Compound & Space group & Case & Method & Remark & Result \\
\hline
Cd$_3$Mg$_2$TeS$_4$ & I$\bar{4}$m2 & iron on the magnesium site (FeMg), in the growth that favours it most & ML-r²SCAN+rVV10 with HSE06 band edges & further charges may be stable & E$_{form}$ (E$_F$ at midgap) 0.25 eV \\
NaCuZrS3 & Cmcm & Sm on Na's site, in the growth that favours it most & ML-r²SCAN with HSE06 band edges & further charges may be stable & E$_{form}$ (E$_F$ at midgap) 0.20 eV \\
NbYO$_4$ & C2/c & iodine on the oxygen site (IO), in the growth that favours it most & ML-r²SCAN with HSE06 band edges & further charges may be stable & E$_{form}$ (E$_F$ at midgap) 2.46 eV \\
V$_2$O$_5$ & Pnma & ruthenium on the vanadium site (Ru$_\text{V}$) & an ML model of the study of a defect (r²SCAN+rVV10, against HSE06's band edges) & further charges may be stable & defect formation energy E$_f$ (E$_F$ at midgap, most favorable chemical potentials) 1.12 eV \\